Surrogate-model predictions

{"formula": "ZnGa2O4(110) (Fd-3m) covered by TaB2(10-11) (P6/mmm)", "xc": "ML-predicted r2SCAN+rVV10", "remark": "this method failed a lab check: work of separation", "work of separation [J m-2]": 1.46}